Neural-network predictions for known or invented materials (not first-principles results).

Tl$_2$Ni$_2$S$_3$(0001) [#189] | ML-r2SCAN+rVV10 | IP: 3.92 eV